# Values estimated by a neural network

Q: What does ML-r²SCAN give for Cs1 Na2 O8 P2 Tb1 (space group P-3m1)?
A: The shear modulus of elasticity is 34.1 GPa.